1. C14H38N8NiO12 in P-1: ML-HSE06 predicted electronic band gap 4.19 eV
2. ZnAg₂TiF₈ in P2/m, No. 10: ML-HSE06 predicted electronic band gap 3.49 eV
3. tetragonal TaMoN(001)/wurtzite-derived Mg₂PN₃(100) contact: ML-r2SCAN+rVV10 with HSE06 band edges (remark: this method failed a lab check) Schottky barrier Φ_n 2.53 eV
4. HfSi/BeTe(110) stack: ML-r²SCAN interfacial energy 1.01 J/m^2
5. Mg₃Re₂Si₈As₄P₆ in R3m, No. 160: ML-G0W0 with spin-orbit coupling predicted electronic band gap 1.01 eV
6. GaS in P6₃/mmc, No. 194: ML-r²SCAN electronic part of the relative permittivity at the r²SCAN level 5.91
7. Pd8AuGa2 in Immm, (010) surface: ML-r²SCAN r²SCAN adsorption energy of CO -1.82 eV
8. Os₃Ir deposited on Al₂O₃: ML-r²SCAN (remark: a learned potential made the glass; this method failed a lab check) effective work function (EWF) 4.70 eV
9. Y₂Cu₂Se in R3̄m, No. 166: ML-r²SCAN (remark: without LO-TO splitting) highest phonon wavenumber at q = 0 (without LO–TO splitting) 211 1/cm
10. crystalline Ta₃TiN₄ deposited on ZrO₂: ML-r²SCAN (remark: a learned potential made the glass) unrelaxed W_sep 1.92 J/m^2
11. a-As₆₈Sb₈Te₂₄: ML-r2SCAN with HSE06's shift (remark: a learned potential made the glass; this method failed a lab check) predicted Tauc gap 0.60 eV
12. KZn₂(ScO₃)Cl₂ in R32, No. 155: ML-evGW0 predicted electronic band gap 6.62 eV